Approximate values from a learned model for real and hypothetical materials (not calculations):

With ML-r2SCAN, we obtain for rhombohedral CuB₃S₂ (space group R3m, No. 160) (at 300 K) a median free path (heat carriers) of 66 nm.

Calculations on cubic Bi₁₂NbO₂₀ (space group I23, No. 197) with ML-r2SCAN yield a vibrational free energy (600 K) of -121 meV/atom.

Calculations on monoclinic TlTaOCl₄ (space group C2/m, No. 12) with ML-r2SCAN + spin-orbit coupling yield a conduction spin splitting of 0.0 meV.

Calculations on Fm-3m Th(111) on I41md NbAs(103) with ML-r2SCAN+rVV10 yield a shortest distance across of 2.80 Å.

With ML-r2SCAN+rVV10, we obtain for NdNbO₄(221̄) deposited on Cs₂O(101̄4) a shortest distance across of 2.07 Å.

With ML-r2SCAN, we obtain for a neutral V vacancy in Sr8V6O19 (space group Pmmm) (V-rich) a unrelaxed formation energy of 6.4 eV.

Calculations on Ge8H7O2RbTe (space group P21/c) with ML-r2SCAN+rVV10 yield an elastic constant (C44) of 8.7 GPa.

Calculations on monoclinic BaErFe₄Cl₇ (space group C2, No. 5) with ML-r2SCAN+U shifted to the HSE06 gap yield a birefringence at long wavelengths of 0.145.

With ML-r2SCAN+U and HSE06, we obtain for monoclinic K₇NaMo₄Cl₂₄ (space group P2₁, No. 4) a strongest infrared line's intensity of 622 km/mol.

Calculations on triclinic C₄H₁₂N₂O₈P₂Ca₂ (space group P1, No. 1) with ML-r2SCAN+rVV10 yield a hole mass (along c) of 6.1 m_e.

Calculations on hexagonal NpZn₃P₃ (space group P6₃/mmc, No. 194) with ML-r2SCAN yield a colour CIELAB (L*) of 65.5.

Calculations on monoclinic Ac₂CrO₆ (space group C2/c, No. 15) with ML-r2SCAN yield a hole density of states mass of 6.4 m_e.